Estimates, from a fitted model

Table. ML-estimated formation enthalpy [eV/atom].
RbScF$_4$ is -3.88
RbBaF$_3$ is -3.64
AsSe$_2$ is -0.11
FeI$_3$ is -0.30
Zn0.51Mn2.49N1.95 is -0.46
Sm$_2$InSbTe$_6$ is -0.93
Mg$_2$Ag (Pnma) is -0.14
Al$_2$Ge$_2$Se$_7$ is -0.65
NaH3F4 is -2.04
Cu$_2$Sn is -0.05
SrSn$_6$ is -0.30
CoIr$_3$ is 0.01
Ni3Te4 is -0.25
P2S3 (R-3c) is -0.24
NiHCl (P4/nmm) is -0.54
Tl$_6$As$_4$S$_9$ is -0.30